Rough figures, taken from calculations and perturbed at random

{"compound": "α-Al2O3", "space_group": "R-3c", "system": "La_Al-Zn_Al complex", "method": "approximate HSE06", "remark": "the host may rearrange around La_Al–Zn_Al(+2)", "energy released by the reaction La_Al(+1) + Zn_Al(+1) → La_Al–Zn_Al(+2) [eV]": 0.15}
{"compound": "monoclinic HfO2", "system": "substitutional La on the Hf site paired with C on the O sublattice at nearest-neighbour distance", "method": "approximate HSE06", "stabilization energy of the pair in C_O(+3) + La_Hf(-1) → C_O–La_Hf(+2) [eV]": 1.13}